These calculated values have been blurred a little, so none is exact.

Using approximate HSE06, we find that the migration barrier for 3D percolation for Hf migration by the interstitial mechanism in SiGe (F-43m, ordered zinc-blende, charge 0, unpaired electrons: 2) (remark: If the spin changes on the way, to 0 unpaired electrons, the barrier in HSE06 could be as low as 1.75 eV) is 1.42 eV.
With approximate HSE06 + spin-orbit coupling, the VBO (In0.5625Al0.4375As relative to AlAs0.5Sb0.5) for the In0.5625Al0.4375As/AlAs0.5Sb0.5 interface, coherently strained to (001)-oriented In0.5625Al0.4375As is -0.05 eV.
Evaluating the work of separation W_sep for tetragonal CuAl2(101) grown on tetragonal CuGaS2(101) (remark: this method failed a lab check: work of separation) with approximate r2SCAN+rVV10 gives 1.72 J m⁻².
As for the tetragonal NbPd3(001)/tetragonal Cu2ZnGeSe4(001) interface (remark: this method failed a lab check: a barrier's change between two metals on one substrate), the barrier height Φ_Bn with approximate r2SCAN+rVV10 with HSE06 band edges comes out at about 0.2 eV.
System: a Σ5(210) copper grain boundary in its second configuration with carbon in interstice 2 and oxygen replacing the host atom at the spacious site; functional: approximate r²SCAN; segregation energy normalized by the number of defects: about -0.32 eV.
As for substitutional In on Si site 1 (1 Ge and 3 Si neighbors) in layer 2 of the a-Ti0.33(Si,Ge)0.67/Si0.5Ge0.5 interface (sample 4), the impurity segregation energy from the bulk with approximate r2SCAN (Ansatz, on VASP's structure) comes out at -1.19 eV.
If approximate r²SCAN is used for Sc substituting for Al or Ga at the Al0.25Ga0.75As/GaAs(001) interface (1.56×10¹⁴ per cm²), the resulting energy for Ga-site substitution in the seventh GaAs atomic plane with respect to the main interfacial site is about 0.0 eV.
The approximate r²SCAN prediction for the segregation energy at the most favourable site of Tc in W at 400 K is about -0.74 eV.
According to approximate HSE06, the metastable (+/0) CTL below the CBM for a vacant oxygen site complexed with a zirconium dopant on a silicon site in α-quartz silicon dioxide (No. 154) equals 5.2 eV.
The approximate HSE06 result for the binding energy (neutral defects, isolated defects minus complex) of Hf on Al's site next to S on N's site in wurtzite AlN (P63mc) is 1.46 eV.
In the approximate r2SCAN+rVV10 description of Cu(111) on ZrO2(001) (baddeleyite structure) (remark: this method failed a lab check: a work of adhesion's change between two substrates), the work of separation W_sep is about 1.42 J m⁻².
The approximate r²SCAN functional places the lowest energy found at a separation of 4.78 Å relative to the nearest-neighbor pair (charge state 0) for a silicon dopant on an indium site complexed with a nitrogen dopant on an oxygen site in bixbyite indium(III) oxide (No. 206) at 0.10 eV.
Approximate r2SCAN+rVV10 with HSE06 band edges puts the CBO (PtSe2 relative to In2Se3-tet) for PtSe2/In2Se3-tet bilayer at about 0.17 eV.
System: the ScGa3/Ge(111) interface (remark: this method failed its lab check); functional: approximate r2SCAN with HSE06 band edges; barrier height Φ_Bn: 0.56 eV.
Question: For cubic GeTe(100) grown on hexagonal BeO(10-10), what is the CBO (GeTe relative to BeO) in approximate r2SCAN+rVV10 with HSE06 band edges? Answer: about -4.94 eV.
Entry for a-Ti0.50Si0.50/Si interface model 15 with Sb_Si in plane 3 (site 4, 4 Si in the first shell): approximate r2SCAN (VASP, relaxed, k points: 4, spin orbit: False) electron Schottky barrier shift Δφ_Bn = -0.3 eV.
At the approximate r²SCAN level, the 3D migration energy E_m (upper bound) for Mo migration by the interstitial mechanism in SnO2 (P42/mnm, rutile, charge +3, unpaired electrons: 3) (remark: At the lowest form or the saddle a carrier is only weakly bound, and spreads over much of the supercell; If the spin changes on the way, to 1 unpaired electrons, the barrier in r2SCAN could be as low as 1.38 eV; If the spin changes on the way, to 1 unpaired electrons, the barrier in HSE06 could be as low as 1.51 eV) is 1.99 eV.
The short answer is that the approximate r²SCAN migration barrier in the (0 0 1) plane for Mg migration by the vacancy mechanism in GaN (P63mc, wurtzite, on Ga's site, paired with a vacancy of Ga, charge -4) (remark: The guest and the vacancy have formal charges of one sign, so they may repel, and be kept together only by the definition) is 2.5 eV.
